Surrogate-model predictions for materials that may not exist (not first-principles results):

ML-r²SCAN+rVV10 gives a trigonal Ag2F (10-10)/tetragonal MoGe2 (001) junction a shortest distance across of 1.9 Å.